Calculated results with some random noise added

When S on O's site next to Sn on Hf's site in monoclinic HfO2 in P21/c is calculated with approximate HSE06 (remark: S_O–Sn_Hf(+8) has rearranged away from the named sites; the host may rearrange around S_O–Sn_Hf(+8); S_O–Sn_Hf(+8) may not be converged; the host may rearrange around S_O–Sn_Hf(+6); S_O–Sn_Hf(+6) may not be converged; a level of S_O–Sn_Hf may be missing), the transition level ε(+8/+6) measured from the VBM is 0.57 eV.